Sc15Se16 (P-1) by ML-r2SCAN+U → bulk modulus 78 GPa
K₄AgF₅ (P3̄m1) by ML-r2SCAN, quasi-harmonic to first order → mean linear thermal expansion at 300 K by r2SCAN 32 10⁻⁶/K
ZnMgTe (81.25% Zn)/In₀.₂₅Al₀.₇₅As₀.₁₈₇₅Sb₀.₈₁₂₅ interface, strained to InP (110) by ML-HSE06 + spin-orbit coupling (remark: this method failed a lab check) → electron barrier from the first layer into the second -0.4 eV
Ba₂Sr₂Pt (P4/mmm) by ML-DFT-r2SCAN → phonon-limited resistivity at 300 K 37 μΩ cm